{"formula": "tetragonal NbGa₂Al(001)", "sg": "I4/mmm", "xc": "ML-r²SCAN", "work function [eV]": 4.24}
{"formula": "Ti2PdCu", "sg": "P4/mmm", "case": "(100) surface", "xc": "ML-r²SCAN", "work function [eV]": 4.02}
{"formula": "tetragonal IrP(310)", "sg": "P4/nbm", "xc": "ML-r²SCAN", "work function [eV]": 5.11}
{"formula": "Sc3Ta8Si3SnRu6", "sg": "P321", "case": "(10-10) surface", "xc": "ML-r²SCAN", "work function [eV]": 3.96}